These calculated values have been blurred a little, so none is exact

approximate r2SCAN run on HfO2, +2 state of substitutional S on the O sublattice diffusing with a O vacancy, polar orthorhombic finished: migration enthalpy (along [0 0 1]) = 1.4 eV
approximate r2SCAN run on ZrN (Fm-3m), Ru on the Zr site paired with a Zr vacancy, rock-salt (remark: The lowest form has the vacancy as far from the guest as the definition allows, so they may repel, and be kept together only by the definition) finished: activation energy for migration (in all three dimensions) = 2.89 eV
approximate HSE06 run on c-In2O3, complex of a Si_In substitution and Si replacing an In atom finished: +3/+2 level below the conduction band minimum = 2.54 eV
approximate r2SCAN run on InGaZnO4, Be atom at an interstitial site in the +2 charge state, ordered crystalline finished: activation energy for migration (along [0 1 0]) = 1.34 eV
approximate r2SCAN run on Si, O interstitial carrying total charge 0, diamond-cubic (remark: At the highest saddle the closed shell isn't the lowest electronic state) finished: rate-limiting migration barrier (in all three dimensions) = 3.1 eV
approximate HSE06 run on hexagonal La2O3, C replacing a La atom (remark: C_La(-3) can rearrange into a lower defect; C_La can rearrange into a lower defect; the host may rearrange around C_La(-3)) finished: transition level above valence band (+1/-3) = 3.69 eV
approximate HSE06 run on HfZrO4 (Pc), substitutional Ga on the Hf site paired with an empty O lattice site at nearest-neighbour distance, an ordered alloy finished: pair binding energy at total charge +1 = 0.9 eV
approximate HSE06 run on bixbyite Sc2O3, Zr occupying one Sc site directly beside Zr at a site normally held by Sc finished: E_B (neutral) = 0.05 eV
approximate HSE06 run on wurtzite GaN (P63mc), C on Ga's site next to Sc on Ga's site finished: binding energy of the +1 complex = 0.15 eV
approximate HSE06 run on monoclinic ZrO2 (P21/c), nearest-neighbour configuration of the F interstitial and C at a site normally held by O (remark: C_O–F_i(+3) can rearrange into a lower defect; C_O–F_i(+2) can rearrange into a lower defect; C_O–F_i can rearrange into a lower defect) finished: position of the +3/+2 level above the VBM = 2.85 eV
approximate HSE06 run on 4H-SiC, Si_C substitutional defect next to a vacant C site (remark: Si_C–v_C can rearrange into a lower defect) finished: energy of the +1/0 transition below the conduction band bottom = 2 eV